1. amorphous Ti52Zr43Fe5 oxide: ML-r2SCAN+rVV10 (remark: a learned potential made the glass) formation energy -3.42 eV/atom
2. amorphous Si87O9Pt4 at 2.430 g/cm³: ML-r2SCAN+rVV10 (remark: a learned potential made the glass) formation energy -0.15 eV/atom